Machine-learning estimates, not calculations

NiAs-type RhTe(10-10)/rhombohedral PdCoO2(01-12) junction; estimated r2SCAN+rVV10; interfacial work of separation 0.9 J m-2
orthorhombic AlTaO4(010)/rhombohedral AgScO2(01-12) junction; estimated r2SCAN+rVV10; interfacial work of separation 1.54 J m-2